Predictions of a model fitted to DFT for real and hypothetical materials (not first-principles results).

1L PtS2/TiSe2 was studied in ML-r2SCAN+rVV10 with HSE06 band edges (remark: this method failed a lab check), where its φBn equals 1.2 eV.